## Ca₂Cu₃ZnAs₄ (P4̄m2)
ML-r²SCAN results
interband ε2 (3 eV): 16.1